formula & symmetry & functional & result \\
\hline
Mo$_4$N$_2$H$_3$ & P$\bar{3}$m1, no. 164 & ML-r2SCAN+rVV10 & bulk modulus −V(∂P/∂V) 266 GPa \\
BaGeN2 & Cmce & ML-r²SCAN & ε$_{ion}$ 12.4 \\